Formula & Symmetry & Case & Theory & Remark & Result \\
\hline
film of Ta$_2$Se on 4H-SiC (0001) & - & - & ML-DFT (r2SCAN) & - & areal energy density of the interface 1.31 J m⁻² \\
ordered ZnS$_{0.25}$Se$_{0.75}$ & P$\bar{4}$3m & - & ML-r2SCAN+rVV10 & - & average linear thermal expansion coefficient at 300 K 7.4 ×10⁻⁶ K⁻¹ \\
Y$_8$Ge$_3$SeS$_4$ & R$\bar{3}$m & (10$\bar{1}$7)-oriented surface & ML-DFT (r2SCAN) & - & vacuum work function 3.14 eV \\
KBaPtInTe$_4$ & Cmmm & point defect $\mathrm{Ga_{K}}$ & ML-DD-RSH-CAM & further charges may be stable & ε(0/-1) − E$_v$ 1.29 eV \\
GaAs with an a-Zr$_{0.8}$Be$_{0.2}$O$_{1.8}$ overlayer & - & - & ML-r2SCAN with hybrid band edges & a learned potential made the glass; this method failed a lab check & conduction-edge offset (barrier for electrons) 1.66 eV \\
barium manganese oxide (Ba$_2$MnO$_4$) & Pnma & (001)-oriented surface, from the bulk band edges & ML-DFT (r2SCAN) & - & VBM depth below vacuum 2.94 eV \\
a-SiO$_2$/a-HfO$_2$ (oxide layer: 75% Ag + 25% Ga) & - & - & ML-DFT (r2SCAN) & a learned potential made the glass; this method failed a lab check; the HfO2 is largely crystalline & ΔV$_T$ -0.795 V \\
Li$_2$Nd$_2$GeO$_7$ & R3 & at a temperature of 300 K & ML-DFT (r2SCAN) & - & isotopically pure κ$_{ph}$ 2.45 W/m-K \\